Approximate values from a learned model.

Task: estimate the ML-r2SCAN+rVV10 result for amorphous SiO2-La2O3-B2O3-Ta2O5 (molar ratio 57.1:25:15.7:2.1) (remark: a learned potential made the glass).
Answer: Young's modulus 68 GPa

Q: What does ML-r2SCAN+rVV10 give for amorphous Ge24Sb40Se15Te21 (remark: a learned potential made the glass)?
A: The Young's modulus is 28.6 GPa.